β-Al$_{1.25}$In$_{0.25}$Ga$_{0.5}$O$_3$/β-(Al$_x$Ga$_{1-x}$)$_2$O$_3$ (x = 0.125), pseudomorphic on β-AlIn$_{0.25}$Ga$_{0.75}$O$_3$(−201)
functional: an ML model of a dielectric-dependent hybrid + spin-orbit coupling
remark: this method failed a lab check
barrier height for electrons going from the first layer to the second layer: -0.60 eV

Ba0.5Ca0.5HfO3/NaSbO3 on LaScO3(001)
functional: an ML model of a dielectric-dependent hybrid + spin-orbit coupling
remark: this method failed a lab check
barrier height for electrons going from the first layer to the second layer: -3.40 eV

β-Al$_{0.25}$In$_{0.25}$Ga$_{1.5}$O$_3$/β-AlIn$_x$Ga$_{1-x}$O$_3$ (x = 0.25), pseudomorphic on β-AlIn$_{0.25}$Ga$_{0.75}$O$_3$(−201)
functional: an ML model of a dielectric-dependent hybrid + spin-orbit coupling
remark: this method failed a lab check
barrier height for electrons going from the first layer to the second layer: 0.52 eV

β-Al1.25Ga0.75O3/β-Al0.75In0.5Ga0.75O3 on β-Al0.5Ga1.5O3(001)
functional: an ML model of a dielectric-dependent hybrid + spin-orbit coupling
remark: this method failed a lab check
barrier height for electrons going from the first layer to the second layer: -1.14 eV

Ba0.5Sr0.5ZrO3/LaLuO3 on SrZrO3(001)
functional: an ML model of a dielectric-dependent hybrid + spin-orbit coupling
remark: this method failed a lab check
barrier height for electrons going from the first layer to the second layer: 1.88 eV

La$_x$Bi$_{1-x}$AlO$_3$ (x = 0.5)/PbHf$_x$Ti$_{1-x}$O$_3$ (x = 0.5), pseudomorphic on YAlO$_3$(001)
functional: an ML model of a dielectric-dependent hybrid + spin-orbit coupling
remark: this method failed a lab check
barrier height for electrons going from the first layer to the second layer: -0.37 eV

interface of BiSc₀.₂₅Al₀.₇₅O₃ with K₀.₅Na₀.₅Ta₀.₂₅Nb₀.₇₅O₃ grown on CaZrO₃(001)
functional: an ML model of a dielectric-dependent hybrid + spin-orbit coupling
remark: this method failed a lab check
barrier height for electrons going from the first layer to the second layer: -0.41 eV

β-In0.5Ga1.5O3/β-Al0.25Ga1.75O3 on β-In0.25Ga1.75O3(001)
functional: an ML model of a dielectric-dependent hybrid + spin-orbit coupling
remark: this method failed a lab check
barrier height for electrons going from the first layer to the second layer: 0.40 eV

La0.5Bi0.5InO3/La0.5Bi0.5ScO3 on PrScO3(001)
functional: an ML model of a dielectric-dependent hybrid + spin-orbit coupling
remark: this method failed a lab check
barrier height for electrons going from the first layer to the second layer: -0.17 eV

KTa$_x$Nb$_{1-x}$O$_3$ (x = 0.25)/BiYO$_3$, pseudomorphic on Sr$_{0.5}$Pb$_{0.5}$ZrO$_3$(001)
functional: an ML model of a dielectric-dependent hybrid + spin-orbit coupling
remark: this method failed a lab check
barrier height for electrons going from the first layer to the second layer: 1.48 eV

BaSn$_x$Ti$_{1-x}$O$_3$ (x = 0.5)/SrHfO$_3$, pseudomorphic on BaSn$_{0.5}$Ti$_{0.5}$O$_3$(001)
functional: an ML model of a dielectric-dependent hybrid + spin-orbit coupling
remark: this method failed a lab check
barrier height for electrons going from the first layer to the second layer: 1.37 eV

interface of Na₀.₅K₀.₅NbO₃ with Pb₀.₅Ba₀.₅SnO₃ grown on BiAl₀.₇₅Sc₀.₂₅O₃(001)
functional: an ML model of a dielectric-dependent hybrid + spin-orbit coupling
remark: this method failed a lab check
barrier height for electrons going from the first layer to the second layer: 0.38 eV

KTaO$_3$/Ba$_{0.5}$Sr$_{0.5}$Sn$_{0.25}$Ti$_{0.75}$O$_3$, pseudomorphic on Ba$_{0.5}$Sr$_{0.5}$Sn$_{0.25}$Ge$_{0.75}$O$_3$(001)
functional: an ML model of a dielectric-dependent hybrid + spin-orbit coupling
remark: this method failed a lab check
barrier height for electrons going from the first layer to the second layer: 0.04 eV

LaScO3/YGa0.25Lu0.75O3 on LaScO3(001)
functional: an ML model of a dielectric-dependent hybrid + spin-orbit coupling
remark: this method failed a lab check
barrier height for electrons going from the first layer to the second layer: -0.01 eV

LaAl$_x$Sc$_{1-x}$O$_3$ (x = 0.75)/LaGaO$_3$, pseudomorphic on SrTiO$_3$(001)
functional: an ML model of a dielectric-dependent hybrid + spin-orbit coupling
remark: this method failed a lab check
barrier height for electrons going from the first layer to the second layer: -0.40 eV

KNbO3/LaAl0.5Y0.5O3 on Ba0.5Pb0.5TiO3(001)
functional: an ML model of a dielectric-dependent hybrid + spin-orbit coupling
remark: this method failed a lab check
barrier height for electrons going from the first layer to the second layer: 3.74 eV

K$_x$Ag$_{1-x}$SbO$_3$ (x = 0.5)/AgNb$_x$Sb$_{1-x}$O$_3$ (x = 0.75), pseudomorphic on SrTiO$_3$(001)
functional: an ML model of a dielectric-dependent hybrid + spin-orbit coupling
remark: this method failed a lab check
barrier height for electrons going from the first layer to the second layer: 1.52 eV

LaGa$_x$Sc$_{1-x}$O$_3$ (x = 0.75)/La$_x$Bi$_{1-x}$ScO$_3$ (x = 0.5), pseudomorphic on K$_{0.5}$Ag$_{0.5}$TaO$_3$(001)
functional: an ML model of a dielectric-dependent hybrid + spin-orbit coupling
remark: this method failed a lab check
barrier height for electrons going from the first layer to the second layer: -1.62 eV

PbTiO$_3$/Ba$_x$Sr$_{1-x}$TiO$_3$ (x = 0.5), pseudomorphic on K$_{0.5}$Ag$_{0.5}$Ta$_{0.75}$Sb$_{0.25}$O$_3$(001)
functional: an ML model of a dielectric-dependent hybrid + spin-orbit coupling
remark: this method failed a lab check
barrier height for electrons going from the first layer to the second layer: 0.02 eV

SrTiO3/YGaO3 on La0.5Y0.5Ga0.25Sc0.75O3(001)
functional: an ML model of a dielectric-dependent hybrid + spin-orbit coupling
remark: this method failed a lab check
barrier height for electrons going from the first layer to the second layer: 1.94 eV

KTa$_x$Sb$_{1-x}$O$_3$ (x = 0.5)/Na$_x$Ag$_{1-x}$TaO$_3$ (x = 0.5), pseudomorphic on SrTiO$_3$(001)
functional: an ML model of a dielectric-dependent hybrid + spin-orbit coupling
remark: this method failed a lab check
barrier height for electrons going from the first layer to the second layer: -0.90 eV

Ba0.5Pb0.5Hf0.25Sn0.75O3/PbTiO3 on BaTiO3(001)
functional: an ML model of a dielectric-dependent hybrid + spin-orbit coupling
remark: this method failed a lab check
barrier height for electrons going from the first layer to the second layer: -0.89 eV

β-(Al$_x$Ga$_{1-x}$)$_2$O$_3$ (x = 0.375)/β-Al$_{0.25}$In$_{0.25}$Ga$_{1.5}$O$_3$, pseudomorphic on β-Al$_{0.5}$Ga$_{1.5}$O$_3$(−201)
functional: an ML model of a dielectric-dependent hybrid + spin-orbit coupling
remark: this method failed a lab check
barrier height for electrons going from the first layer to the second layer: -0.52 eV

SrSnO$_3$/LaAl$_x$Sc$_{1-x}$O$_3$ (x = 0.5), pseudomorphic on LSAT(001)
functional: an ML model of a dielectric-dependent hybrid + spin-orbit coupling
remark: this method failed a lab check
barrier height for electrons going from the first layer to the second layer: 2.27 eV

Ba$_{0.5}$Sr$_{0.5}$Hf$_{0.5}$Ti$_{0.5}$O$_3$/K$_{0.5}$Ag$_{0.5}$Nb$_{0.5}$Sb$_{0.5}$O$_3$, pseudomorphic on NdGaO$_3$(001)
functional: an ML model of a dielectric-dependent hybrid + spin-orbit coupling
remark: this method failed a lab check
barrier height for electrons going from the first layer to the second layer: -0.20 eV

KTa$_x$Nb$_{1-x}$O$_3$ (x = 0.75)/NaTa$_x$Nb$_{1-x}$O$_3$ (x = 0.5), pseudomorphic on La$_{0.5}$Y$_{0.5}$ScO$_3$(001)
functional: an ML model of a dielectric-dependent hybrid + spin-orbit coupling
remark: this method failed a lab check
barrier height for electrons going from the first layer to the second layer: 0.12 eV

Ba$_x$Sr$_{1-x}$TiO$_3$ (x = 0.5)/LaScO$_3$, pseudomorphic on KNbO$_3$(001)
functional: an ML model of a dielectric-dependent hybrid + spin-orbit coupling
remark: this method failed a lab check
barrier height for electrons going from the first layer to the second layer: 2.70 eV

LaAl$_x$In$_{1-x}$O$_3$ (x = 0.25)/K$_x$Ag$_{1-x}$NbO$_3$ (x = 0.5), pseudomorphic on La$_{0.5}$Bi$_{0.5}$ScO$_3$(001)
functional: an ML model of a dielectric-dependent hybrid + spin-orbit coupling
remark: this method failed a lab check
barrier height for electrons going from the first layer to the second layer: -2.41 eV

SrHfO3/KTa0.5Sb0.5O3 on SrTiO3(001)
functional: an ML model of a dielectric-dependent hybrid + spin-orbit coupling
remark: this method failed a lab check
barrier height for electrons going from the first layer to the second layer: -1.24 eV

PbHf0.25Ti0.75O3/LaAl0.25Sc0.75O3 on KTa0.5Nb0.5O3(001)
functional: an ML model of a dielectric-dependent hybrid + spin-orbit coupling
remark: this method failed a lab check
barrier height for electrons going from the first layer to the second layer: 2.87 eV

SrSnO$_3$/AgTaO$_3$, pseudomorphic on PbTiO$_3$(001)
functional: an ML model of a dielectric-dependent hybrid + spin-orbit coupling
remark: this method failed a lab check
barrier height for electrons going from the first layer to the second layer: -0.14 eV

β-(Al$_x$Ga$_{1-x}$)$_2$O$_3$ (x = 0.375)/β-(In$_x$Ga$_{1-x}$)$_2$O$_3$ (x = 0.125), pseudomorphic on β-In$_{0.25}$Ga$_{1.75}$O$_3$(010)
functional: an ML model of a dielectric-dependent hybrid + spin-orbit coupling
remark: this method failed a lab check
barrier height for electrons going from the first layer to the second layer: -0.91 eV